Machine-learning estimates, not calculations

Compound & Method & Remark & Ideal work of separation [J/m^2] \\
\hline
orthorhombic Mo2C(101)/cubic FeRh(110) & estimated r2SCAN+rVV10 & - & 4.01 \\
orthorhombic SrHfO3(010)/cubic Cu3TaSe4(100) & estimated r2SCAN+rVV10 & - & 1.07 \\
hexagonal Co(0001)/tetragonal Ba2CaWO6(110) & estimated r2SCAN+rVV10 & this method failed a lab check: work of separation & 1.14 \\
Fm-3m TaN(100) on I41/a HfGeO4(001) & estimated r2SCAN+rVV10 & this method failed a lab check: work of separation & 1.79 \\
cubic GaN(110)/orthorhombic Sr2Nb2O7(010) & estimated r2SCAN+rVV10 & - & 0.79 \\
hexagonal Pt2B(10-10)/CuAu-type NbIr(110) & estimated r2SCAN+rVV10 & - & 4.61 \\
B2 NdCd(100)/cubic CoSi2(110) & estimated r2SCAN+rVV10 & - & 3.22 \\
cubic ScPt(110)/trigonal Si3N4(10-10) & estimated r2SCAN+rVV10 & this method failed a lab check: work of separation & 3.14 \\
orthorhombic SrBi2Ta2O9(100)/trigonal AgScSe2(10-10) & estimated r2SCAN+rVV10 & - & 1.03 \\
tetragonal Mo2N(100)/tetragonal TaRu(111) & estimated r2SCAN+rVV10 & - & 4.35 \\
full-Heusler Co2FeSi(110)/double perovskite Ca3WO6(010) & estimated r2SCAN+rVV10 & this method failed a lab check: work of separation & 1.86 \\
Pm-3m Fe4N(100) on I4/mmm HfH2(112) & estimated r2SCAN+rVV10 & - & 3.28 \\